Values estimated by a neural network for possibly hypothetical materials

Ba2Cd2FeCu2IrN2 (space group P4/mmm) by ML-r2SCAN+rVV10 -> elastic constant C13 41 GPa
tetragonal Hf₂Ta₂Pd (space group I4/mmm) by ML-r2SCAN -> elastic constant C13 130 GPa
tetragonal Fe₄N₃ (space group I4/mmm) by ML-r2SCAN -> elastic constant C13 110 GPa
monoclinic CuHgSbS₄ (space group Pc) by ML-r2SCAN -> elastic constant C13 28 GPa
orthorhombic LiDy₆Ta₃O₁₇ (space group Pmc2₁) by ML-r2SCAN -> elastic constant C13 97 GPa
orthorhombic Ag₄Cu (space group Immm) by ML-r2SCAN -> elastic constant C13 87 GPa
ZnNbSbO6 (space group P42nm) by ML-r2SCAN+U -> elastic constant C13 141 GPa
tetragonal Pd₂ZnRu₃Ga₄ (space group P4̄m2) by ML-r2SCAN -> elastic constant C13 150 GPa
orthorhombic VTe₃ (space group Cmcm) by ML-r2SCAN+rVV10 -> elastic constant C13 19 GPa
orthorhombic PdPt₂Ni (space group Imma) by ML-r2SCAN -> elastic constant C13 172 GPa
CuAuFe2O4 (space group P-6m2) by ML-r2SCAN -> elastic constant C13 104 GPa
orthorhombic Ho₂Co₃Si₅ (space group Ibam) by ML-r2SCAN -> elastic constant C13 98 GPa